| Formula | Space group | Functional | Conduction-band effective mass [mₑ] |
|---|---|---|---|
| tetragonal C22H22F2S2 | I4/mmm, #139 | ML-r2SCAN+rVV10 | 3.7 |
| CoTiO3 | Pnma | ML-r2SCAN | 2.42 |
| CaPb2Br6 | R-3m | ML-r2SCAN+rVV10 | 0.54 |
| orthorhombic Zr2SnO6 | Pban, #50 | ML-r2SCAN+U | 0.71 |